Machine-learning estimates, not calculations

Q: What does ML-estimated HSE06 give for the first-neighbour pair formed by one Mo atom in place of a host Al atom and interstitial O in wurtzite AlN?
A: The binding energy, neutral complex from neutral partners is 2.45 eV.

Q: What does ML-HSE06 give for the As_O-C_i complex in periclase (MgO)?
A: The neutral binding energy is 2.19 eV.

Task: estimate the surrogate HSE06 result for substitutional Te on the N sublattice next to interstitial C in β-Si3N4.
Answer: charge-conserving binding energy for Te_N(+1) + C_i(-1) → Te_N–C_i(0) 1.64 eV

Q: What does surrogate HSE06 give for the Bi_Ge-N_i pair in Ge-I?
A: The binding energy evaluated at mid-gap is 0.58 eV.

Task: estimate the ML-HSE06 result for an extra Cu atom between lattice sites and Cr at an interstitial site on neighbouring sites in corundum (Al2O3).
Answer: neutral-state association energy 1.74 eV

Q: What does ML-HSE06 give for O on Zr's site next to Sc on Hf's site in Hf0.5Zr0.5O2 in hafnia's polar orthorhombic form, with Hf and Zr in alternate (001) planes?
A: The energy lowering upon pairing, O_Zr(+1) + Sc_Hf(-1) → O_Zr–Sc_Hf(0) is 0.5 eV.

Task: estimate the ML-HSE06 result for the N_i defect paired with N substituting for O at nearest-neighbour distance in β-Ga2O3 (C2/m).
Answer: binding energy, neutral complex from neutral partners 1.61 eV

Q: What does surrogate HSE06 give for substitutional silicon on the oxygen sublattice paired with strontium substituting for lanthanum in A-type La2O3?
A: The pair binding energy for a Fermi level at the conduction band's bottom is -0.2 eV.

Q: What does ML-predicted HSE06 give for the S-on-As substitution paired with the B-on-In substitution at nearest-neighbour distance in In0.5Ga0.5As, with In and Ga in alternate (001) planes (the real alloy is mostly random)?
A: The energy gain upon B_In(0) + S_As(+1) → B_In–S_As(+1) is -0.21 eV.

Task: estimate the ML-estimated HSE06 result for one Cl atom in an interstitial position with the V_Si defect as its nearest neighbour in 4H-SiC (P63mc).
Answer: energy lowering upon pairing, v_Si(-2) + Cl_i(+1) → v_Si–Cl_i(-1) 4.48 eV

Task: estimate the ML-predicted HSE06 result for the nearest-neighbour configuration of a single P atom replacing Ga and an extra Li atom between lattice sites in zinc-blende GaAs.
Answer: fixed-charge binding energy (q = -1) 0.44 eV

Q: What does ML-predicted HSE06 give for a vacancy on the Ti sublattice next to a single S atom replacing O in anatase TiO2 (I41/amd)?
A: The neutral-state association energy is 4.77 eV.

Task: estimate the ML-predicted HSE06 result for zirconium in place of one silicon atom next to interstitial nitrogen in HfSiO4 (I41/amd).
Answer: binding energy in the neutral charge state 0.48 eV

Q: What does ML-HSE06 give for a single As vacancy paired with Hf on the B sublattice at nearest-neighbour distance in cubic BAs (F-43m)?
A: The complex binding energy, Hf_B(+1) + v_As(+1) → Hf_B–v_As(+2) is 1.04 eV.

Task: estimate the estimated HSE06 result for an extra Be atom between lattice sites paired with interstitial H at nearest-neighbour distance in alpha-quartz SiO2 (P3221).
Answer: defect-pair binding energy for Be_i(0) + H_i(+1) → Be_i–H_i(+1) 3.79 eV

Task: estimate the ML-estimated HSE06 result for a single P atom replacing Ca directly beside S on the F sublattice in alpha-CaF2.
Answer: energy gain upon P_Ca(-3) + S_F(-1) → P_Ca–S_F(-4) 0.3 eV